Estimates for ideal, clean interfaces

Compound  Theory  Remark  Result
tetragonal CuAl₂(110)/tetragonal W₅Si₃(110)  estimated r2SCAN+rVV10  -  work of interfacial separation 3.45 J/m2
Pm-3m TiIr3(110) on Fm-3m CaF2(111)  estimated r2SCAN+rVV10  this method failed a lab check: work of separation  work of interfacial separation 0.71 J/m2
P63/mmc Ru(10-10) on R-3 CaPdF6(10-11)  estimated r2SCAN+rVV10  this method failed a lab check: work of separation  work of interfacial separation 2.65 J/m2
Al(001) on a Mo-terminated rhombohedral MoB2-type MoB₂(0001) substrate  estimated r2SCAN+rVV10  this method has passed no lab check, and failed one on pairs that react  work of separation (WoS) 4.4 J/m2
Pm-3m YbIn(111) on I-42m V3S(101)  estimated r2SCAN+rVV10  -  work of interfacial separation 2.52 J/m2
tetragonal TiGa₃(101)/fcc Au(111)  estimated r2SCAN+rVV10  -  work of interfacial separation 2.69 J/m2
hexagonal WC(112̄0)/tetragonal Mo₂B(101)  estimated r2SCAN+rVV10  -  work of interfacial separation 5.25 J/m2
rhombohedral PdCoO₂(011̄2)/trigonal HfS₂(0001)  estimated r2SCAN+rVV10  this method failed a lab check: work of separation  work of interfacial separation 0.61 J/m2
tetragonal Hf₃Te₂(001)/tetragonal TaP(001)  estimated r2SCAN+rVV10  -  work of interfacial separation 1.91 J/m2
α-BaCu₂S₂(100)/orthorhombic YF₃(010)  estimated r2SCAN+rVV10  -  work of interfacial separation 0.86 J/m2
tetragonal MgSiAs₂(001)/monoclinic BiSe₂(100)  estimated r2SCAN+rVV10  -  work of interfacial separation 1.25 J/m2
cubic CoAl(110)/rhombohedral BiFeO₃(112̄0)  estimated r2SCAN+rVV10  this method failed a lab check: work of separation  work of interfacial separation 2.55 J/m2